Neural-network predictions for possibly hypothetical materials (not simulated directly):

ML-HSE06 + SOC predicts that the interface of Al0.125Ga0.875As0.5625Sb0.4375 with GaAs1−xSbx (x = 0.8125), pseudomorphic on AlP0.3125Sb0.6875(110) (remark: this method failed a lab check) has a VBO (first layer − the second layer) of -0.3 eV.
an ML model of a dielectric-dependent hybrid + SOC predicts that the interface of β-AlInxGa1−xO3 (x = 0.5) with β-AlInxGa1−xO3 (x = 0.25), pseudomorphic on β-Al1.25Ga0.75O3(−201) (remark: this method failed a lab check) has a CBO (second layer − the first layer) of 0.4 eV.
ML-r2SCAN+rVV10 predicts that Ag4InPt4K (space group #187) has a formation enthalpy of -0.1 eV atom⁻¹.
ML-HSE06 predicts that SrTiO3 (space group Imma) has a high-frequency dielectric constant of 5.1.
ML-HSE06 gives glassy As0.74Ga0.18Si0.08 (remark: a learned potential made the glass) a predicted bandgap energy with band tails omitted of 1.9 eV.
ML-r2SCAN predicts that the (100) surface of Mn2ZnReO6 (space group I4/m) has a work function Φ of 4.5 eV.
ML-r2SCAN with hybrid band edges gives amorphous La0.8Zr0.2O1.16N0.29 on GaN (remark: a learned potential made the glass; this method failed a lab check) a CBO (insulator − the semiconductor) of 1.1 eV.
ML-r2SCAN+rVV10 gives C14H14IN3 (space group #2) an electron effective mass m* of 6 m_0.
ML-r2SCAN, from the Fermi surface gives Cu2BiO3 (space group #139) a ⟨ω_p⟩ of 2.1 eV.
ML-DD-r2SCANH with spin-orbit coupling predicts that Na3GeSe3 (space group #14) has a predicted bandgap of 3.5 eV.
ML-r2SCAN predicts that HgCdMg4Se6 (space group #4) has a κ_L (avg., isotopically pure, 300 K, r2SCAN-BTE) of 2.0 W/mK.
ML-r2SCAN gives non-crystalline SiO2-GeO2-B2O3-Al2O3 (molar ratio 41.3:29.7:14.8:14.2) (remark: a learned potential made the glass) a zero-frequency dielectric constant of 4.8.
ML-RPBE predicts that the (117) surface of CoPb3 (space group P4/mmm) has a DFT (RPBE) adsorption energy for H* of 0.1 eV.
ML-r2SCAN with HSE06 band edges predicts that Ti_{i} in TiCa3F10 (space group #63) (in the growth that favours it most) (remark: further charges may be stable) has a formation energy with the Fermi level at midgap of -2.7 eV.
ML-r2SCAN+rVV10 gives glassy Zn0.32Ga0.27Sn0.22In0.19O1.45 (remark: a learned potential made the glass) a Young's modulus of 111 GPa.
ML-r2SCAN+rVV10 gives amorphous Si31Ge15Se43S11 (remark: a learned potential made the glass) a formation energy of -0.3 eV atom⁻¹.
ML-r2SCAN gives amorphous Si73Y27 oxynitride with 34% N (remark: a learned potential made the glass) a predicted band gap including tail states of 3.6 eV.
ML-r2SCAN predicts that Ca2TiO9P2 (space group #9) has an electron effective mass m* of 4 m_0.
ML-r2SCAN gives Be in hcp Co at 550 K a grain boundary segregation free energy of -0.3 eV.
ML-r2SCAN+rVV10 with HSE06 band edges predicts that copper tantalum telluride (100) (P-43m) contacted by hafnium(10-10) (P6_3/mmc) (remark: this method failed a lab check) has an n-type barrier height of 0.7 eV.
ML-r2SCAN predicts that the (0001) surface of Bi2Ti9YN9 (space group #157) has a work function Φ of 4.3 eV.
ML-r2SCAN gives the (10-10) surface of Ga3CoSc3Si2 (space group #189) a work function Φ of 3.5 eV.
ML-r2SCAN with hybrid band edges predicts that an amorphous Si0.6Sm0.4N1.2/gallium nitride gate stack (remark: a learned potential made the glass; this method failed a lab check; 4f levels left out) has a CBO (insulator − the semiconductor) of 1.1 eV.
ML-r2SCAN gives the (-111) surface of Ce2YGe6SbTe12 (space group #2) a valence band maximum below the vacuum level of 4.7 eV.
ML-r2SCAN predicts that Rh4Au3SrO12 (space group #204) has a formation enthalpy of -0.9 eV atom⁻¹.
ML-r2SCAN+rVV10 gives a niobium arsenide (001) (I4_1md)/zinc sulfide (110) (F-43m) junction (remark: this method failed a lab check) a W_sep of 2.3 J/m2.
ML-r2SCAN gives TaTiMgNaO6 (space group #147) a B_0 of 94 GPa.
ML-r2SCAN predicts that Ge2SbAsO7 (space group #2) has a static dielectric constant of 11.
an ML model of the study of adsorption in HSE06+D4 (starting from r2SCAN's structures) gives the (301) surface of Ni2TbGe2 (space group #139) an energy of adsorption of hydrogen from D4-corrected HSE06 of -0.4 eV.
ML-r2SCAN gives Ba7Ti3Ta5O15 (space group P2/m) a predicted bandgap of 0.0 eV.
ML-HSE06 + SOC predicts that Ge/Al0.8125Ga0.1875As on AlAs(110) (remark: this method failed a lab check) has a VBO (first layer − the second layer) of 1.1 eV.
ML-r2SCAN+U gives Mg6YMn(BiO3)6 (space group P3) (remark: without LO-TO splitting) an ω_max(Γ) of 679 cm-1.